crystal, symmetry, theory, elastic constant (C66) [GPa]
Fe4AlPt3, I4/mmm, ML-r2SCAN meta-GGA, 80.2